Machine-learning estimates, not calculations

wurtzite beryllium oxide [P63mc], (Ti(Be) + C(O)) complex by ML-estimated hybrid DFT (HSE06) → complex binding energy (energy released on pairing) for C(O)⁺³ + Ti(Be)⁺² -> (C(O)–Ti(Be))⁺⁵ -2.48 eV
ferroelectric orthorhombic hafnium oxide, (H(i) + Ti(Hf)) complex by ML-predicted hybrid DFT (HSE06) (remark: shallow levels aren't counted) → (+2/+1) thermodynamic transition level above the valence band edge 0.44 eV
wurtzite aluminum nitride [P63mc], (Na(i) + C(Al)) complex by ML-hybrid DFT (HSE06) → complex binding energy (energy released on pairing) for C(Al)⁺¹ + Na(i)⁺¹ -> (C(Al)–Na(i))⁺² 0.23 eV
zincblende gallium arsenide [F-43m], (H(i) + C(As)) complex by estimated hybrid DFT (HSE06) → complex binding energy (energy released on pairing) for C(As)⁻¹ + H(i)⁺¹ -> (C(As)–H(i))⁰ 1.36 eV
IGZO [P2/m], (W(Zn) + P(Zn)) complex, long-range-ordered alloy by ML-estimated hybrid DFT (HSE06) → complex binding energy (energy released on pairing) for P(Zn)⁺² + W(Zn)⁺² -> (P(Zn)–W(Zn))⁺⁴ -0.74 eV
quartz (silica) [P3221], (C(i) + V(Si)) complex by ML-predicted hybrid DFT (HSE06) (remark: shallow levels aren't counted) → (−3/−4) thermodynamic transition level above the valence band edge 7.06 eV
calcium fluoride [Fm-3m], (K(i) + Cu(i)) complex by estimated hybrid DFT (HSE06) (remark: shallow levels aren't counted) → (+4/+3) thermodynamic transition level above the valence band edge 0.62 eV
diamond cubic silicon [Fd-3m], (Na(Si) + Mg(Si)) complex by ML-hybrid DFT (HSE06) → complex binding energy (energy released on pairing) for EF at the CBM 0.79 eV
4H-silicon carbide, (V(C) + Te(C)) complex by ML-hybrid DFT (HSE06) → complex binding energy (energy released on pairing) for Te(C)⁺¹ + V(C)⁰ -> (Te(C)–V(C))⁺¹ 2.7 eV
diamond (carbon), (Si(C) + B(C)) complex by surrogate hybrid DFT (HSE06) (remark: shallow levels aren't counted) → (0/−1) thermodynamic transition level above the valence band edge 1.66 eV
rhombohedral lanthanum aluminate [R-3c], Bi(i) diffusion, charge state +5 by ML-estimated hybrid DFT (HSE06) → migration barrier 2.77 eV
alpha-alumina [R-3c], (Ga(O) + B(Al)) complex by ML-predicted hybrid DFT (HSE06) → complex binding energy (energy released on pairing) for neutral pair from neutral constituents 1.96 eV
wurtzite gallium nitride [P63mc], (Y(Ga) + P(N)) complex by estimated hybrid DFT (HSE06) → complex binding energy (energy released on pairing) for P(N)⁺¹ + Y(Ga)⁰ + 3 h⁺ -> (P(N)–Y(Ga))⁺⁴ 0.2 eV
rocksalt magnesium oxide, (Ni(i) + Nb(Mg)) complex by ML-hybrid DFT (HSE06) (remark: shallow levels aren't counted) → (−1/−2) thermodynamic transition level below the conduction band edge 0 eV
ordered ferroelectric HZO [Pc], Mn(i) diffusion, charge state +4 by ML-DFT (r2SCAN) → migration barrier 2.49 eV
monoclinic gallium oxide, (N(i) + Nb(Ga)) complex by ML-predicted hybrid DFT (HSE06) (remark: shallow levels aren't counted) → (+3/+2) thermodynamic transition level above the valence band edge 1.45 eV
diamond-cubic germanium [Fd-3m], (In(Ge) + Al(Ge)) complex by estimated hybrid DFT (HSE06) → complex binding energy (energy released on pairing) for Al(Ge)⁻¹ + In(Ge)⁻¹ + h⁺ -> (Al(Ge)–In(Ge))⁻¹ -0.27 eV
antiferrodistortive strontium titanate, (Zn(Sr) + W(Sr)) complex by surrogate hybrid DFT (HSE06) → complex binding energy (energy released on pairing) for W(Sr)⁰ + Zn(Sr)⁻² -> (W(Sr)–Zn(Sr))⁻² 0.32 eV
monoclinic ZrO2 [P21/c], Y on Zr's site next to interstitial Ni by ML-hybrid DFT (HSE06) → complex binding energy (energy released on pairing) for Y(Zr)⁻¹ + Ni(i)⁺³ -> (Y(Zr)–Ni(i))⁺² 0.83 eV
rutile TiO2 [P42/mnm], As on Ti's site next to interstitial Co by ML-hybrid DFT (HSE06) (remark: shallow levels aren't counted) → (+4/+3) thermodynamic transition level above the valence band edge 0.99 eV
CuAu-I ordered InGaAs2 [P-4m2], (S(As) + Hf(Ga)) complex, long-range-ordered alloy by ML-estimated hybrid DFT (HSE06) → complex binding energy (energy released on pairing) for Hf(Ga)⁺¹ + S(As)⁺¹ -> (Hf(Ga)–S(As))⁺² -0.3 eV
cubic Sc2O3 [Ia-3], Mg on Sc's site next to W on Sc's site by ML-predicted hybrid DFT (HSE06) → complex binding energy (energy released on pairing) for Mg(Sc)⁻¹ + W(Sc)⁻² -> (Mg(Sc)–W(Sc))⁻³ -0.4 eV
zinc-blende SiGe [F-43m], Al on Ge's site next to As on Ge's site, an ordered alloy by ML-predicted hybrid DFT (HSE06) → complex binding energy (energy released on pairing) for neutral pair from neutral constituents 1.44 eV
cubic indium oxide, (Ga(O) + Cd(In)) complex by estimated hybrid DFT (HSE06) (remark: shallow levels aren't counted) → (+2/0) thermodynamic transition level below the conduction band edge 0.16 eV
zincblende zinc selenide [F-43m], Fe(i) diffusion, charge state +3 by ML-estimated DFT (r2SCAN) → migration barrier 0.89 eV
molybdenite (molybdenum disulfide) [P63/mmc], (Zn(Mo) + F(S)) complex by ML-predicted hybrid DFT (HSE06) (remark: shallow levels aren't counted) → (0/−1) thermodynamic transition level below the conduction band edge 1.16 eV
bixbyite yttrium oxide [Ia-3], diffusion of O-site Si via O vacancies, charge state -2 by estimated DFT (r2SCAN) → migration barrier 3.06 eV
orthorhombic nickel monosilicide [Pnma], diffusion of Si-site Al via Si vacancies by ML-DFT (r2SCAN) → migration barrier 1.61 eV